1. Sr2Fe2SeS2F2 [#139]: ML-r²SCAN modulus of rigidity (G) 37 GPa
2. Ba2SiO4 (barium orthosilicate) [#139]: ML-r²SCAN modulus of rigidity (G) 53 GPa
3. SrNiGe [#12]: ML-r²SCAN modulus of rigidity (G) 26 GPa
4. VTaN2 [#123]: ML-r²SCAN+rVV10 modulus of rigidity (G) 188 GPa
5. La3Ag8Co3 [#12]: ML-r²SCAN modulus of rigidity (G) 24 GPa
6. Mn3ZnB4 [#47]: ML-r²SCAN modulus of rigidity (G) 130 GPa
7. Ti6Sr3N2 [#99]: ML-r²SCAN modulus of rigidity (G) 32 GPa
8. TiCu2P2 [#164]: ML-r²SCAN modulus of rigidity (G) 67 GPa
9. HoNiB4 [#194]: ML-r²SCAN modulus of rigidity (G) 153 GPa
10. Sc3CuO [#63]: ML-r²SCAN modulus of rigidity (G) 57 GPa
11. HfTaPd6 [#12]: ML-r²SCAN modulus of rigidity (G) 77 GPa
12. Li3Cd2Al3 [#71]: ML-r²SCAN modulus of rigidity (G) 31 GPa